Estimated by a model fitted to DFT

At the ML-r2SCAN+rVV10 level, the B-terminated aluminium diboride-type TiB2(0001)–NiAl(110) interface (remark: this method has passed no lab check, and failed one on pairs that react) shows an interfacial work of separation of 3.89 J/m2.
At the ML-r2SCAN+rVV10 level, P63/mmc Ru(10-10) on P2/c MgWO4(110) (remark: this method failed a lab check: work of separation) shows an interfacial work of separation of 1.46 J/m2.
According to ML-r2SCAN+rVV10, PtSi(100) [Pnma] covered by NbAs(001) [I4_1md] has an interfacial work of separation of 3.61 J/m2.
At the ML-r2SCAN+rVV10 level, the MnP-type PtSi(210)–Ga(010) interface (remark: this method has passed no lab check, and failed one on pairs that react) shows an interfacial work of separation of 1.99 J/m2.
According to ML-r2SCAN+rVV10, F-43m ZnS(110) on Pnma Bi2S3(100) has an interfacial work of separation of 0.41 J/m2.
According to ML-r2SCAN+rVV10, BiVO4(010) [C2/c] covered by Tl(10-10) [P6_3/mmc] (remark: this method failed a lab check: work of separation) has an interfacial work of separation of 0.64 J/m2.
According to ML-r2SCAN+rVV10, KCuO2(010) [Cmcm] covered by TlAgTe(101) [Pnma] has an interfacial work of separation of 0.34 J/m2.
At the ML-r2SCAN+rVV10 level, CsAu(110) [Pm-3m] covered by ScS(100) [Fm-3m] (remark: this method failed a lab check: work of separation) shows an interfacial work of separation of 0.47 J/m2.
At the ML-r2SCAN+rVV10 level, NaCl(100) [Fm-3m] covered by Ti8C5(01-12) [R-3m] (remark: this method failed a lab check: work of separation) shows an interfacial work of separation of 0.41 J/m2.
According to ML-r2SCAN+rVV10, Fm-3m Rh(110) on P-6m2 WC(11-20) has an interfacial work of separation of 4.81 J/m2.
At the ML-r2SCAN+rVV10 level, Ibam Ti6Ge5(010) on I4/mmm Ba4Sb2O(001) (remark: this method failed a lab check: work of separation) shows an interfacial work of separation of 0.91 J/m2.
At the ML-r2SCAN+rVV10 level, 6H SiC(0001)A covered by HoTl(111) [Pm-3m] (remark: this method failed a lab check: work of separation) shows an interfacial work of separation of 3.54 J/m2.